Machine-learning estimates, not calculations

We ran estimated hybrid DFT (HSE06) on the V_Hf–Ba_Hf pair in monoclinic hafnium(IV) oxide (remark: shallow levels aren't counted) and found that its transition level above valence band (0/-2) is 1.79 eV.
We ran ML-predicted hybrid DFT (HSE06) on the Li_Al–Ge_Al pair in α-aluminum(III) oxide in No. 167 (remark: shallow levels aren't counted) and found that its transition level above valence band (-1/-3) is 6.52 eV.
We ran ML-estimated hybrid DFT (HSE06) on Ge on Zr's site next to P on O's site in monoclinic ZrO2 in P21/c (remark: shallow levels aren't counted) and found that its transition level above valence band (+7/+5) is 1.05 eV.